## amorphous Y71Nb29 oxide
ML-r2SCAN+rVV10 results
remark: a learned potential made the glass
mass density: 5.18 g/cc

## amorphous Ti0.9W0.1O1.05N0.7
ML-r2SCAN+rVV10 results
remark: a learned potential made the glass
mass density: 4.70 g/cc

## amorphous SiO2–B2O3–Y2O3 (71.8 mol% SiO2, 14.7 mol% B2O3, 13.5 mol% Y2O3)
ML-r2SCAN+rVV10 results
remark: a learned potential made the glass
mass density: 2.89 g/cc

## amorphous Te65La35 oxynitride with 10% N
ML-r2SCAN+rVV10 results
remark: a learned potential made the glass
mass density: 5.62 g/cc